Machine-learned estimates follow: all values approximate what the named method would give, and none is a calculation or measurement. Some random noise has been added.

In the case of the Cu (111)/HfO2 (-111) (baddeleyite type) junction incorporating oxygen at 4.6 atoms per nm² (remark: not checked against measurements), the separation energy per unit area (after relaxation, impurity kept on the side that minimizes the energy) from ML-estimated r²SCAN is 1.2 J/m2.
The ML-estimated r²SCAN energy of segregation (dopant at the optimal interface site minus dopant in the semiconductor) for a single chlorine interstitial at the interface of Ta5Si3 on Si (111) (remark: an idealized interface) is -1.4 eV.
For a system consisting of the Mo<sub>Ge</sub>–Fe<sub>i</sub> center in diamond-cubic germanium, the ML-estimated HSE association energy (neutral defects, > 0 is attractive) is 2.32 eV.
At the ML-estimated r²SCAN level, the work of separation after relaxation for W (110) in contact with rock salt-type ZrN (001) across an interface containing carbon at an areal density of 9.5 nm^-2 (remark: not checked against measurements) is 2.3 J/m2.
When Ta in an interstitial position complexed with Sr at the Ti position in anatase TiO2 (I41/amd, no. 141) is treated with ML-estimated HSE, the binding energy of the complex (positive = bound) for neutral pair from neutral constituents is 4.7 eV.
Method: ML-estimated HSE; property: pair binding energy; structure: the centre in WSe2 monolayer resulting from the capture of an added zinc atom on top of the layer by the Se vacancy (remark: all defects neutral); value: 2.8 eV.
Modelling Ag (001) in contact with ZrO2 (001) (tetragonal zirconia type) across an interface containing 1.12 ML of boron (remark: not checked against measurements) with ML-estimated r²SCAN, one finds that the relaxed separation energy per unit area is about 0.91 J/m2.
ML-estimated HSE Eb for neutral defects (> 0 is attractive) for the vacancy-Mn pair (V_Si–Mn_i) in diamond cubic Si (#227): 3.21 eV.
For reference, the ML-estimated r²SCAN segregation energy (dopant energy at the best interface site minus that inside the semiconductor) for bismuth on a host lattice site placed at the W5Si3-on-Si (111) interface (remark: an idealized interface) is about -0.73 eV.
We consider substitutional germanium in the interfacial region of Ti3Ga/Si (111) (remark: an idealized interface), for which the ML-estimated r²SCAN segregation energy per dopant atom is 0.2 eV.
The entry for nitrogen on the Si sublattice at the Si (100) face beneath a layer of Pt5Ga3 (remark: an idealized interface) records the ML-estimated r²SCAN segregation energy as -2.73 eV.
We report the ML-estimated r²SCAN segregation energy for one chromium atom in an interstitial position located at the SiGe (110)/TiRh3 boundary (remark: an idealized interface) as -1.3 eV.
Estimated binding energy for WSe2 monolayer containing nickel on the W sublattice and one antimony atom in place of a host Se atom as nearest neighbours (remark: all defects neutral) (ML-estimated HSE): about 1.20 eV.
Question: For the Pd (001)/tungsten carbide-type MoC (10-10) boundary decorated with 1.4e15 chlorine atoms per square centimetre (remark: not checked against measurements), what is the relaxed work of adhesion in ML-estimated r²SCAN? Answer: about 1.3 J/m2.
For the association energy (neutral pair from neutral constituents, energy cost of separating the pair) for a vacancy of Zn next to Ru on Zn's site in wurtzite ZnO (P63mc), the ML-estimated HSE value is 2.76 eV.
For reference, the ML-estimated r²SCAN dopant segregation energy (best interface site relative to the semiconductor interior, negative if the interface is preferred) for an interface between WB and Si (100) containing carbon at a site normally held by Si (remark: an idealized interface) is -1.4 eV.
